Machine-learning estimates, not calculations

Pnma Ca2SiO4(100) on P4mm BaTiO3(110)
functional: ML-predicted r2SCAN+rVV10
W_sep: 1.1 J/m2